{"compound": "Rh(111) deposited on IrSi(011)", "method": "ML-r²SCAN+rVV10", "remark": "this method failed a lab check", "work of interfacial separation per unit area [J/m2]": 4.12}
{"compound": "Li(110) on SiO2(001) (α-cristobalite structure)", "method": "ML-r²SCAN+rVV10", "remark": "this method failed a lab check", "work of interfacial separation per unit area [J/m2]": 2.38}
{"compound": "Pd(001) deposited on Ti-terminated Ti3SiC2(0001)", "method": "ML-r²SCAN+rVV10", "remark": "this method failed a lab check", "work of interfacial separation per unit area [J/m2]": 5.77}
{"compound": "Fe(110) deposited on PtSi(011)", "method": "ML-r²SCAN+rVV10", "remark": "this method failed a lab check", "work of interfacial separation per unit area [J/m2]": 3.49}
{"compound": "Ag(001) deposited on La2SiO5(−101)", "method": "ML-r²SCAN+rVV10", "remark": "this method failed a lab check", "work of interfacial separation per unit area [J/m2]": 0.73}
{"compound": "Zr(0001) deposited on corundum-type In2O3(01−12)", "method": "ML-r²SCAN+rVV10", "remark": "this method failed a lab check", "work of interfacial separation per unit area [J/m2]": 4.32}
{"compound": "La(111) deposited on Ti-terminated Ti2SnC(0001)", "method": "ML-r²SCAN+rVV10", "remark": "this method failed a lab check", "work of interfacial separation per unit area [J/m2]": 2.85}
{"compound": "Zr(0001) on LiF(110) (rock salt structure)", "method": "ML-r²SCAN+rVV10", "remark": "this method failed a lab check", "work of interfacial separation per unit area [J/m2]": 0.88}
{"compound": "Tl(0001) deposited on ZnGa2O4(001)", "method": "ML-r²SCAN+rVV10", "remark": "this method failed a lab check", "work of interfacial separation per unit area [J/m2]": 0.72}
{"compound": "W(110) deposited on β-gallia-type Ga2O3(010)", "method": "ML-r²SCAN+rVV10", "remark": "this method failed a lab check", "work of interfacial separation per unit area [J/m2]": 3.05}
{"compound": "Tl(0001) deposited on ThO2(110)", "method": "ML-r²SCAN+rVV10", "remark": "this method failed a lab check", "work of interfacial separation per unit area [J/m2]": 0.66}
{"compound": "Nb(110) deposited on Pb-terminated PbTiO3(100)", "method": "ML-r²SCAN+rVV10", "remark": "this method failed a lab check", "work of interfacial separation per unit area [J/m2]": 1.35}